Machine-learning estimates, not calculations

estimated HSE06 gives the tin–tantalum complex (Sn_Zn–Ta_Zn) in wurtzite zinc(II) oxide a binding energy (positive if they attract) (Sn_Zn(+2) + Ta_Zn(+1) → Sn_Zn–Ta_Zn(+3)) of -0.6 eV. ML-estimated HSE06 gives diffusion of interstitial titanium in tetragonal stannous oxide (P4/nmm, no. 129) (+3 charge state) a migration barrier of 1.06 eV. ML-predicted HSE06 gives the lutetium–nitrogen complex (Lu_Hf–N_i) in monoclinic hafnia (P21/c, no. 14) a binding energy (positive if they attract) (Lu_Hf(-1) + N_i(+1) → Lu_Hf–N_i(0)) of 0.55 eV. surrogate HSE06 predicts that the strontium–tungsten complex (Sr_B–W_B) in h-boron nitride (P63/mmc, no. 194) (remark: shallow levels aren't counted) has a transition level below conduction band (0/-1) of 1.23 eV. estimated HSE06 gives the iron–hafnium complex (Fe_Zr–Hf_Zr) in monoclinic zirconium dioxide (P21/c, no. 14) a binding energy (positive if they attract) (between neutral defects) of 0.03 eV. surrogate HSE06 gives the hydrogen–manganese complex (H_i–Mn_i) in ZB indium(III) phosphide a binding energy (positive if they attract) (Fermi level at the valence band's top) of -0.41 eV. ML-HSE06 gives the tellurium–manganese complex (Te_As–Mn_i) in zincblende aluminum arsenide (remark: shallow levels aren't counted) a transition level above valence band (+2/+1) of 1.05 eV. estimated HSE06 predicts that the beryllium–lutetium complex (Be_Al–Lu_Al) in α-aluminum oxide has a binding energy (positive if they attract) (Fermi level at the valence band's top) of 0.18 eV. surrogate HSE06 predicts that Ba on Si's site next to interstitial Na in α-quartz SiO2 (P3221) has a binding energy (positive if they attract) (between neutral defects) of 6.87 eV. ML-estimated HSE06 gives As on C's site next to vanadium (V, which isn't a vacancy) on Si's site in 4H-SiC (P63mc) (remark: shallow levels aren't counted) a transition level above valence band (+1/0) of 1.5 eV. surrogate HSE06 predicts that the fluorine–sodium complex (F_i–Na_i) in wurtzite gallium(III) nitride has a binding energy (positive if they attract) (F_i(-1) + Na_i(+1) → F_i–Na_i(0)) of 0.85 eV. estimated HSE06 gives the molybdenum–scandium complex (Mo_Ga–Sc_Ga) in cubic gallium(III) arsenide (remark: shallow levels aren't counted) a transition level below conduction band (+1/0) of 0.6 eV. estimated HSE06 predicts that the iron–sulfur complex (Fe_Al–S_N) in 2H-aluminum nitride has a binding energy (positive if they attract) (Fermi level at the conduction band's bottom) of 0.93 eV. ML-predicted HSE06 predicts that the tungsten–tungsten complex (W_In–W_In) in c-indium(III) oxide (remark: shallow levels aren't counted) has a transition level above valence band (+5/+4) of 1.85 eV. ML-predicted HSE06 gives the titanium–nitrogen complex (Ti_Ge–N_i) in diamond-cubic germanium (Fd-3m, no. 227) a binding energy (positive if they attract) (Fermi level at the valence band's top) of 0.69 eV. estimated HSE06 gives the germanium–tellurium complex (Ge_Mo–Te_S) in molybdenite (molybdenum disulphide) (P63/mmc, no. 194) a binding energy (positive if they attract) (Fermi level at the valence band's top) of 0.22 eV. ML-estimated r2SCAN predicts that diffusion of interstitial niobium in diamond-cubic silicon (Fd-3m, no. 227) (+2 charge state) has a migration barrier of 2.07 eV. surrogate HSE06 gives the aluminum–nitrogen complex (Al_W–N_S) in 2H-tungsten disulphide (remark: shallow levels aren't counted) a transition level above valence band (-2/-3) of 1.05 eV. surrogate HSE06 gives the magnesium–vacancy complex (Mg_La–V_La) in hexagonal lanthana (P-3m1, no. 164) a binding energy (positive if they attract) (Mg_La(-1) + v_La(-3) → Mg_La–v_La(-4)) of -0.13 eV. surrogate HSE06 predicts that the carbon–carbon complex (C_Sc–C_Sc) in C-type scandia has a binding energy (positive if they attract) (C_Sc(-1) + C_Sc(-1) → C_Sc–C_Sc(-2)) of 3.5 eV. ML-r2SCAN predicts that diffusion of interstitial chlorine in rutile titania (P42/mnm, no. 136) (+3 charge state) has a migration barrier of 1.21 eV. ML-estimated HSE06 predicts that La on Si's site next to Lu on Si's site in beta-Si3N4 (P63/m) has a binding energy (positive if they attract) (La_Si(0) + Lu_Si(0) → La_Si–Lu_Si(0)) of 0.79 eV. estimated r2SCAN predicts that vacancy-mediated potassium diffusion on the silver sublattice in fcc elemental silver (Fm-3m, no. 225) has a migration barrier of 1.14 eV. surrogate HSE06 predicts that the beryllium–scandium complex (Be_Hf–Sc_Zr) in HZO (Pc, no. 7) (an ordered alloy) has a binding energy (positive if they attract) (between neutral defects) of 1.16 eV.